Estimated by a model fitted to DFT

Calculations on the Cd_Sn-Ga_Sn pair in rutile SnO2 with ML-estimated HSE06 (remark: shallow levels aren't counted) yield a ε(0/-1) above the valence band maximum of 0.86 eV. Calculations on the 1NN complex of the Si-on-Ca substitution with Si at a site normally held by Ca in fluorite CaF2 with ML-HSE06 (remark: shallow levels aren't counted) yield a transition level for +4/+2 relative to the VBM of 5.38 eV. With ML-HSE06, we obtain for a nearest-neighbor pair of substitutional Ta on the Zr sublattice and Al replacing a Zr atom in monoclinic ZrO2 (remark: shallow levels aren't counted) a thermodynamic +1/0 level above the valence band of 0.71 eV. Calculations on W on the Ti site next to a missing Ti atom in anatase TiO2 with ML-predicted HSE06 (remark: shallow levels aren't counted) yield a +2/-2 level, VBM-referenced of 1.65 eV. With ML-predicted HSE06, we obtain for the Ba_Hf substitutional defect in the first coordination shell of substitutional C on the O site in ferroelectric orthorhombic HfO2 (remark: shallow levels aren't counted) a ε(-2/-4) above the valence band maximum of 4.13 eV. Calculations on the Li_i-Ni_i pair in wurtzite ZnO with surrogate HSE06 (remark: shallow levels aren't counted) yield a +3/+2 ionization level above the VBM of 0.44 eV. Calculations on the Ga_Al-N_O complex in rhombohedral LaAlO3 (R-3c) with ML-HSE06 (remark: shallow levels aren't counted) yield a position of the +4/+3 level above the VBM of 0.49 eV. Calculations on the Ge monovacancy directly beside a single Ca atom replacing Ge in tetragonal GeO2 with estimated HSE06 (remark: shallow levels aren't counted) yield a -4/-5 charge-state transition energy above the VBM of 2.79 eV. Calculations on the La-on-Ce substitution and one Cl atom in an interstitial position side by side in ceria (CeO2) (Fm-3m) with ML-estimated HSE06 (remark: shallow levels aren't counted) yield a +1/0 level relative to the VBM of 0.81 eV. Calculations on the nearest-neighbour pair of the Br-on-S substitution and In on the Mo sublattice in 2H-MoS2 (P63/mmc) with estimated HSE06 (remark: shallow levels aren't counted) yield a transition level above valence band (0/-1) of 0.06 eV. With ML-HSE06, we obtain for the Mo_Si-Sn_Si pair in 4H-SiC (P63mc) (remark: shallow levels aren't counted) a ε(+2/+1) referenced to the valence band edge of 0.77 eV. With surrogate HSE06, we obtain for a chlorine interstitial paired with a Ni_i interstitial in bixbyite Y2O3 (remark: shallow levels aren't counted) a +1/0 ionization level above the VBM of 2.49 eV. Calculations on interstitial Cu and interstitial Fe side by side in alpha-quartz SiO2 (P3221) with ML-predicted HSE06 (remark: shallow levels aren't counted) yield a transition level above valence band (0/-1) of 5.74 eV. With ML-HSE06, we obtain for the Pt_Si-Cu_i complex in silicon (remark: shallow levels aren't counted) a ε(+1/0) above the valence band maximum of 0.47 eV. Calculations on Si in place of one C atom paired with a Fe_i interstitial in diamond with estimated HSE06 (remark: shallow levels aren't counted) yield a transition level above valence band (+1/0) of 3.49 eV. Calculations on the nearest-neighbour pair of a single Bi atom replacing Ge and a single K interstitial in germanium with estimated HSE06 (remark: shallow levels aren't counted) yield a ε(+2/0) above the valence band maximum of 0.62 eV. Calculations on a Co interstitial paired with a Na atom at an interstitial site in h-BN (P63/mmc) with estimated HSE06 (remark: shallow levels aren't counted) yield a +3/+2 level relative to the VBM of 0.59 eV. With ML-estimated HSE06, we obtain for the Cu_Ti-V_Ti pair in tetragonal SrTiO3 (I4/mcm) (remark: shallow levels aren't counted) a transition level above valence band (0/-1) of 0.59 eV. With ML-HSE06, we obtain for interstitial C next to interstitial H in zinc-blende AlAs (F-43m) (remark: shallow levels aren't counted) a 0/-1 level, VBM-referenced of 1.05 eV. With estimated HSE06, we obtain for the W_Si-Zr_Si pair in Si2N2O (Cmc21) (remark: shallow levels aren't counted) a position of the +1/0 level above the VBM of 2.89 eV. With surrogate HSE06, we obtain for W on Hf's site next to a vacancy of O in Hf0.5Zr0.5O2 in hafnia's polar orthorhombic form, with Hf and Zr in alternate (001) planes (remark: shallow levels aren't counted) a ε(0/-1) − E_V of 4.44 eV. With ML-predicted HSE06, we obtain for one C atom in place of a host Si atom directly beside a single Be interstitial in beta-Si3N4 (remark: shallow levels aren't counted) a thermodynamic 0/-2 level above the valence band of 4.33 eV. Calculations on the nearest-neighbour configuration of a vacancy left by a missing N atom and In occupying one Al site in w-AlN with surrogate HSE06 (remark: shallow levels aren't counted) yield a thermodynamic charge transition level (+3/+2) from the valence band of 0.52 eV. With ML-estimated HSE06, we obtain for the C_i-H_i pair in wurtzite BeO (remark: shallow levels aren't counted) a +4/+3 charge-state transition energy above the VBM of 0.67 eV.